ZrPd9Al2 (#123)
functional: ML-DFT (r2SCAN)
predicted band gap: 0.0 eV

SrNiScSe3 (#63)
functional: ML-DFT (r2SCAN)
predicted band gap: 0.0 eV

Cu5Mo2F (#123)
functional: ML-r2SCAN+rVV10
predicted band gap: 0.0 eV

GdIrSb3 (#57)
functional: ML-DFT (r2SCAN)
predicted band gap: 0.0 eV

Y4Pd12Si (Im-3m)
functional: ML-DFT (r2SCAN)
predicted band gap: 0.0 eV

V13Mn3 (P-3m1)
functional: ML-DFT (r2SCAN)
predicted band gap: 0.0 eV

CaTi2Bi2O (P4/mmm)
functional: ML-DFT (r2SCAN)
predicted band gap: 0.0 eV

Ca2Li6As (#166)
functional: ML-DFT (r2SCAN)
predicted band gap: 0.0 eV

Tb11Pd4In9 (#65)
functional: ML-DFT (r2SCAN)
remark: 4f levels left out
predicted band gap: 0.0 eV

Sc2Ti3Al4Fe2 (#10)
functional: ML-DFT (r2SCAN)
predicted band gap: 0.0 eV

Mg8Sn3GeB8 (#132)
functional: ML-DFT (r2SCAN)
predicted band gap: 0.0 eV

Y2PdGe3 (#69)
functional: ML-DFT (r2SCAN)
predicted band gap: 0.0 eV

Tl4V4SnPbO16 (P-3)
functional: ML-DFT (r2SCAN)
predicted band gap: 3.1 eV

Sr8La2Y3Mn2Ga3 (#8)
functional: ML-DFT (r2SCAN)
predicted band gap: 0.0 eV

Tl2PbMnBr6 (R-3)
functional: ML-r2SCAN+U+rVV10
predicted band gap: 3.2 eV

Li2HgCl4 (#111)
functional: ML-r2SCAN+rVV10
predicted band gap: 3.1 eV